Rough figures, taken from calculations and perturbed at random.

The approximate dielectric-dependent hybrid with spin–orbit coupling electron barrier from the first layer into the second for the junction between β-Al₀.₂₅In₀.₂₅Ga₁.₅O₃ and β-AlₓIn₁₋ₓGaO₃ (x = 0.5) on β-Ga₂O₃(010) is -0.1 eV.
Going by approximate r²SCAN, the segregation energy (from the interior of GaAs) for the Sc-on-Al or Sc-on-Ga substitutional defect at the interface of AlAs on (001) GaAs (0.78 x 10^14 cm^-2) should be -0.1 eV.
For S in place of N at the interface of Al0.25Ga0.75N on GaN(0001) (2.85×10¹⁴ per cm²), the approximate HSE06 energy relative to the main interface site (in place of N, in the interior of Al0.25Ga0.75N) is about 0.11 eV.
Density functional theory with approximate r²SCAN puts the vacancy formation energy for vacancy-assisted diffusion of substitutional Nb on Pt sites in fcc Pt (remark: The lowest form has the vacancy as far from the guest as the definition allows, so they may repel, and be kept together only by the definition) at 0.61 eV.
The approximate r²SCAN partition energy (inside Al0.25Ga0.75As less inside GaAs) for the Mn-on-Al or Mn-on-Ga substitutional defect at the interface of Al₀.₂₅Ga₀.₇₅As on (001) GaAs (1.56 x 10^14 cm^-2) is about 0.1 eV.
Note on an interstitial chlorine atom at the interface of InAs grown on (001)-oriented GaSb (1.33 x 10^14 cm^-2): shift of the band offsets (InAs less GaSb) with approximate HSE06 is about 0.1 eV.
Turning to LaCuOSe(100) (P4/nmm)/CsH(111) (Fm3̄m), the approximate r2SCAN+rVV10 with HSE06 band edges conduction offset (film less substrate) amounts to 0.2 eV.
Turning to In on Ga's site next to Li on Ga's site in beta-Ga2O3 (C2/m) (remark: the host may rearrange around In_Ga–Li_Ga(+1)), the approximate PBE0 binding energy (positive if they attract) (In_Ga(0) + Li_Ga(+1) → In_Ga–Li_Ga(+1)) amounts to about 0.03 eV.
The approximate HSE06 value of the conduction band offset (In0.5Ga0.5As less InP) for the interface of In0.5Ga0.5As on InP(001) is -0.33 eV.
System: vacancy-assisted diffusion of substitutional Sr on Zr sites in monoclinic ZrO₂ (net charge -6) (remark: The guest and the vacancy have formal charges of one sign, so they may repel, and be kept together only by the definition); functional: approximate HSE06; migration barrier (along [0 1 0]): about 2.94 eV.
Within approximate r²SCAN, the lowest energy found relative to the nearest pair (charge +1, 4.81 Å apart) for N on O's site next to a vacancy of O in monoclinic HfO2 (P21/c) comes to 0.50 eV.
When the Nb-vacancy pair (NbHf–VHf) in baddeleyite-type HfO₂ (remark: Nb_Hf–v_Hf can rearrange into a lower defect) is treated with approximate HSE06, the metastable transition level below conduction band (-1/-2) is about 4.16 eV.
For a system consisting of N on O's site next to W on Hf's site in HfZrO4 (Pc, an ordered alloy) (remark: a level of N_O–W_Hf may be missing), the approximate HSE06 transition level below conduction band (-1/-3) is 0.2 eV.
With approximate HSE06, the binding energy (positive if they attract) (Fermi level at mid-gap) for the Ge-W pair (GeIn–WIn) in bixbyite In₂O₃ is about -0.39 eV.
The approximate r2SCAN+rVV10 with HSE06 band edges number for the hole barrier of the Mo₂N(101) (I4₁/amd)/CaF₂(111) (Fm3̄m) interface (remark: this method failed a lab check: a barrier's change between two metals on one substrate) is about 6.43 eV.
The value we adopt for the approximate r2SCAN+rVV10 with HSE06 band edges conduction offset (film less substrate) of ZnGa₂O₄(100) (Fd3̄m)/ZrO₂(001) (P4₂/nmc) is -1.41 eV.
We report the approximate r²SCAN transition level above valence band (+2/0) for interstitial H next to interstitial H in zinc-blende ZnSe (F-43m) as about -0.8 eV.
For the S-Si pair (SO–SiHf) in m-HfO₂ (remark: a level of S_O–Si_Hf may be missing), the metastable transition level below conduction band (+3/+2) expected from approximate HSE06 is about 4.40 eV.
